Machine-learning estimates, not calculations

We ran ML-predicted r²SCAN+rVV10 on I4/mcm Fe2B(101) on P-31m CaSb2O6(10-11) (remark: this method failed a lab check: work of separation) and found that its work of separation is 1.83 J/m².

We ran ML-predicted r²SCAN+rVV10 on ZnSe(110) deposited on CaPtF6(01-12) and found that its work of separation is 0.54 J/m².

We ran ML-predicted r²SCAN+rVV10 on Tc(0001) deposited on RbErS2(10-14) (remark: this method failed a lab check: work of separation) and found that its work of separation is 1.34 J/m².

When Ta2N(0001) deposited on HfTe2(0001) is calculated with ML-predicted r²SCAN+rVV10, the work of separation is 1.57 J/m².

We ran ML-predicted r²SCAN+rVV10 on Ni2B(101) deposited on Ir2Si(001) and found that its work of separation is 4.11 J/m².

When WSi2(101) deposited on PtGe2(101) is calculated with ML-predicted r²SCAN+rVV10, the work of separation is 2.67 J/m².

We ran ML-predicted r²SCAN+rVV10 on ZrPtGe(001) deposited on Nb4O5(100) and found that its work of separation is 3.42 J/m².

When Pm-3m Ba3SnO(111) on F-43m CuBr(111)A is calculated with ML-predicted r²SCAN+rVV10 (remark: this method failed a lab check: work of separation), the work of separation is 1.61 J/m².

When Cu2O(110) deposited on Ba3In2O6(001) is calculated with ML-predicted r²SCAN+rVV10, the work of separation is 1.61 J/m².

When Ti3AlN(110) deposited on ThOSe(001) is calculated with ML-predicted r²SCAN+rVV10 (remark: this method failed a lab check: work of separation), the work of separation is 1.81 J/m².

When Sc5Si3(0001) deposited on BaMg2Sb2(0001) is calculated with ML-predicted r²SCAN+rVV10 (remark: this method failed a lab check: work of separation), the work of separation is 2.18 J/m².

We ran ML-predicted r²SCAN+rVV10 on a Pt3Sn(111) coating on La2O3(0001) (remark: this method failed a lab check: a work of adhesion's change between two substrates) and found that its work of separation is 1.15 J/m².

When NbSe2(0001) deposited on V(110) is calculated with ML-predicted r²SCAN+rVV10, the work of separation is 2.85 J/m².

When YIr2(100) deposited on YZn(100) is calculated with ML-predicted r²SCAN+rVV10, the work of separation is 3.84 J/m².

We ran ML-predicted r²SCAN+rVV10 on Fe(110) deposited on Ag(110) and found that its work of separation is 2.73 J/m².

When P4/mbm Nb3Si2(100) on Pm-3m RuAl(110) is calculated with ML-predicted r²SCAN+rVV10, the work of separation is 4.17 J/m².

When Nb3Sn(100) deposited on Bi2SiO5(110) is calculated with ML-predicted r²SCAN+rVV10 (remark: this method failed a lab check: work of separation), the work of separation is 2.46 J/m².

When a K(110) coating on ZrSi2(001) is calculated with ML-predicted r²SCAN+rVV10 (remark: this method has passed no lab check, and failed one on pairs that react), the work of separation is 0.87 J/m².

We ran ML-predicted r²SCAN+rVV10 on Ti3Se4(10-10) deposited on TiCoSb(110) (remark: this method failed a lab check: work of separation) and found that its work of separation is 1.53 J/m².

When HgIn(10-14) deposited on Co2Al9(001) is calculated with ML-predicted r²SCAN+rVV10, the work of separation is 1.74 J/m².

When Ti2O(01-11) deposited on Li(110) is calculated with ML-predicted r²SCAN+rVV10, the work of separation is 1.52 J/m².

When Cr5B3(001) deposited on ZrH2(101) is calculated with ML-predicted r²SCAN+rVV10, the work of separation is 3.75 J/m².

We ran ML-predicted r²SCAN+rVV10 on Nb3B2(100) deposited on cubic ZnS(110) (remark: this method failed a lab check: work of separation) and found that its work of separation is 2.06 J/m².

We ran ML-predicted r²SCAN+rVV10 on Pd(110) deposited on SrMg(100) and found that its work of separation is 3.85 J/m².

We ran ML-predicted r²SCAN+rVV10 on P21/m TaSe3(10-1) on P42/nmc HfO2(101) (remark: this method failed a lab check: work of separation) and found that its work of separation is 0.31 J/m².

When an Y(0001) coating on TiAl-terminated Ti3AlN(001) is calculated with ML-predicted r²SCAN+rVV10 (remark: this method has passed no lab check, and failed one on pairs that react), the work of separation is 2.49 J/m².

We ran ML-predicted r²SCAN+rVV10 on a Ru(0001) coating on baddeleyite-type ZrO2(111) (remark: this method failed a lab check: a work of adhesion's change between two substrates) and found that its work of separation is 1.53 J/m².

We ran ML-predicted r²SCAN+rVV10 on Pt(111) deposited on ZnSe(111)B (remark: this method failed a lab check: work of separation) and found that its work of separation is 1.44 J/m².

We ran ML-predicted r²SCAN+rVV10 on TiC(100) deposited on ferroelectric orthorhombic HfO2(100) (remark: this method failed a lab check: work of separation) and found that its work of separation is 1.98 J/m².

When LaYO3(100) deposited on ScAlN2(010) [wurtzite (10-10)] is calculated with ML-predicted r²SCAN+rVV10, the work of separation is 1.79 J/m².

We ran ML-predicted r²SCAN+rVV10 on NdAlO3(10-11) deposited on MgO2H2(0001) and found that its work of separation is 0.84 J/m².

When P-3m1 ThCu2P2(0001) on P63/mmc Li3As(0001) is calculated with ML-predicted r²SCAN+rVV10, the work of separation is 0.99 J/m².